Estimates, from a fitted model

For each compound: ML-estimated refractive index; ML-estimated shear modulus [GPa]
Be2SnO4, 1.83, 100
Co₁₀CuBi₄O₂₂, 2.80, 54
F2, 1.41, 3.5
RbSr₄P₄BrO₁₇, 1.62, 33
Pb2GeF2O3, 1.99, 23
VBi₂NCl₁₄, 2.10, 5.7
Al₀.₇₅In₀.₂₅N, 2.19, 100
YbEuCrTeO6, 2.22, 62
Cs₂ZnI₄, 1.80, 4.7
NaZnCl₃, 1.60, 8
BaTiSO₆, 1.84, 36
Ba2O12Rb2W3, 1.85, 23
KIn(SiS3)2, 2.18, 14
Se0.99S0.01 [P3221], 3.04, 10
K2Ca2Se3O12, 1.58, 20
K₂H₂SO₅, 1.47, 12